Estimated by a model fitted to DFT

bcc K(100) on a cubic PbS(100) substrate / ML-predicted r²SCAN+rVV10 (remark: this method failed a lab check: work of separation) / work of separation: 0.39 J/m2
hexagonal NbSi₂(10-11) on a hexagonal NbN(10-11) substrate / ML-predicted r²SCAN+rVV10 / work of separation: 3.52 J/m2
hexagonal NiAs(10-11) on an orthorhombic MoP₂(010) substrate / ML-predicted r²SCAN+rVV10 / work of separation: 1.95 J/m2
orthorhombic FeAl₆(001) on a tetragonal Ni₂B(101) substrate / ML-predicted r²SCAN+rVV10 / work of separation: 4.06 J/m2
Al(001) on a β-silicon nitride-type Si₃N₄(0001) substrate / ML-predicted r²SCAN+rVV10 (remark: this method failed its lab check) / work of separation: 1.62 J/m2
trigonal Ti₃O(0001) on a tetragonal Zr₂Ni(110) substrate / ML-predicted r²SCAN+rVV10 / work of separation: 4.12 J/m2
emplectite BiCuS₂(001) on a monoclinic TaON(111) substrate / ML-predicted r²SCAN+rVV10 / work of separation: 0.77 J/m2
I41md TaAs(103) on P6/mmm TaB2(10-11) / ML-predicted r²SCAN+rVV10 / work of separation: 1.78 J/m2
tetragonal Mn₂Au(001) on a tetragonal Pr₂O₂Te(101) substrate / ML-predicted r²SCAN+rVV10 (remark: this method failed a lab check: work of separation) / work of separation: 1.25 J/m2
tetragonal CaHCl(001) on a monoclinic ZnAs₂(100) substrate / ML-predicted r²SCAN+rVV10 / work of separation: 0.29 J/m2
hexagonal V₂AlC(0001) on a tetragonal FePt(100) substrate / ML-predicted r²SCAN+rVV10 / work of separation: 5.22 J/m2
fcc Pt(100) on an α-Al(100) substrate / ML-predicted r²SCAN+rVV10 / work of separation: 6.08 J/m2
A15 Cr₃Si(100) on a cubic TaIr₃(100) substrate / ML-predicted r²SCAN+rVV10 / work of separation: 5.23 J/m2
trigonal V₆C₅(0001) on a cubic SrMg(111) substrate / ML-predicted r²SCAN+rVV10 / work of separation: 2.53 J/m2
P6/mmm ThIr5(0001) on P42/mnm RuO2(101) / ML-predicted r²SCAN+rVV10 / work of separation: 3.46 J/m2
P63/mmc Ti(10-11) on C2/m NbSb2(20-1) / ML-predicted r²SCAN+rVV10 / work of separation: 3.1 J/m2